Surrogate-model predictions

Fe(110)/Ba3V2O8(01-12) / ML-estimated r²SCAN+rVV10 (remark: this method failed a lab check: work of separation) / work of separation (WoS) 0.9 J m⁻²